{"formula": "olivine CoMgO4Si", "xc": "ML-r²SCAN+U and HSE06", "εs": 8}
{"formula": "GaLaMg2MnP4", "sg": "P21/m", "xc": "ML-r²SCAN+rVV10", "enthalpy of formation [eV atom⁻¹]": -0.9}